{"compound": "monoclinic Gd3TlBi3RhF22", "space_group": "C2/c", "system": "(31-2)-oriented surface, from the bulk band edges", "method": "ML-r2SCAN", "E_vac − E_VBM [eV]": 6.69}
{"compound": "triclinic Ba7MnAl16O32", "space_group": "P1", "system": "(110)-oriented surface, from the bulk band edges", "method": "ML-r2SCAN", "E_vac − E_VBM [eV]": 4.33}
{"compound": "Sr5CaSe6", "space_group": "C2/m", "system": "(10-1) surface, from the bulk band edges", "method": "ML-HSE06", "E_vac − E_VBM [eV]": 5.06}
{"compound": "orthorhombic PNF2", "space_group": "Cmc21", "system": "(010)-oriented surface, from the bulk band edges", "method": "ML-HSE06", "E_vac − E_VBM [eV]": 8.68}
{"compound": "monoclinic Ca2Te3Se4S4", "space_group": "Cm", "system": "(010)-oriented surface, from the bulk band edges", "method": "ML-r2SCAN", "E_vac − E_VBM [eV]": 5.37}
{"compound": "monoclinic Lu3ScO6", "space_group": "C2/m", "system": "(010)-oriented surface, from the bulk band edges", "method": "ML-r2SCAN", "E_vac − E_VBM [eV]": 4.83}
{"compound": "orthorhombic Ag3SbSe4", "space_group": "Pmn21", "system": "(111)-oriented surface, from the bulk band edges", "method": "ML-HSE06", "E_vac − E_VBM [eV]": 5.76}
{"compound": "monoclinic Y2SiO5", "space_group": "C2/c", "system": "(20-1)-oriented surface, from the bulk band edges", "method": "ML-r2SCAN", "E_vac − E_VBM [eV]": 6.79}
{"compound": "Lu11Y5O24", "space_group": "C2", "system": "(210) surface, from the bulk band edges", "method": "ML-HSE06", "E_vac − E_VBM [eV]": 6.54}
{"compound": "monoclinic Li4NBr", "space_group": "P21", "system": "(102)-oriented surface, from the bulk band edges", "method": "ML-HSE06", "E_vac − E_VBM [eV]": 4.18}
{"compound": "orthorhombic Ca4Tl6Sn2Te9", "space_group": "C2221", "system": "(100)-oriented surface, from the bulk band edges", "method": "ML-r2SCAN", "E_vac − E_VBM [eV]": 4.36}
{"compound": "BaSr3GeO9", "space_group": "Pc", "system": "(101) surface, from the bulk band edges", "method": "ML-r2SCAN", "E_vac − E_VBM [eV]": 4.47}
{"compound": "rhombohedral Sr3Y(BO3)3", "space_group": "R-3", "system": "(11-20)-oriented surface, from the bulk band edges", "method": "ML-HSE06", "E_vac − E_VBM [eV]": 5.08}
{"compound": "orthorhombic Li3GaP2", "space_group": "Ibam", "system": "(010)-oriented surface, from the bulk band edges", "method": "ML-HSE06", "E_vac − E_VBM [eV]": 4.07}
{"compound": "orthorhombic Ag2CdGeS4", "space_group": "Pmn21", "system": "(010)-oriented surface, from the bulk band edges", "method": "ML-HSE06", "E_vac − E_VBM [eV]": 6.09}
{"compound": "tetragonal BiAsO4", "space_group": "I-4", "system": "(001)-oriented surface, from the bulk band edges", "method": "ML-HSE06", "E_vac − E_VBM [eV]": 8.36}
{"compound": "BaLaAgTe3", "space_group": "Cmcm", "system": "(130) surface, from the bulk band edges", "method": "ML-r²SCAN+rVV10", "E_vac − E_VBM [eV]": 4.39}
{"compound": "monoclinic Tl2GeSe4", "space_group": "P21/m", "system": "(001)-oriented surface, from the bulk band edges", "method": "ML-HSE06", "E_vac − E_VBM [eV]": 5.19}
{"compound": "triclinic Sc2Cr3F8", "space_group": "P-1", "system": "(001)-oriented surface, from the bulk band edges", "method": "ML-r²SCAN+U+rVV10", "E_vac − E_VBM [eV]": 4.31}
{"compound": "orthorhombic CsNb3O8", "space_group": "Cmcm", "system": "(010)-oriented surface, from the bulk band edges", "method": "ML-r2SCAN", "E_vac − E_VBM [eV]": 5.40}
{"compound": "tetragonal NdBi2O4I", "space_group": "P4/mmm", "system": "(112)-oriented surface, from the bulk band edges", "method": "ML-HSE06", "remark": "4f levels left out", "E_vac − E_VBM [eV]": 6.04}
{"compound": "tetragonal InAsO4", "space_group": "I41/a", "system": "(101)-oriented surface, from the bulk band edges", "method": "ML-HSE06", "E_vac − E_VBM [eV]": 8.59}
{"compound": "monoclinic ZrSe3", "space_group": "P21/m", "system": "(101)-oriented surface, from the bulk band edges", "method": "ML-r²SCAN+rVV10", "E_vac − E_VBM [eV]": 5.35}
{"compound": "hexagonal In3W2Se7", "space_group": "P-6", "system": "(20-21)-oriented surface, from the bulk band edges", "method": "ML-r²SCAN+rVV10", "E_vac − E_VBM [eV]": 5.06}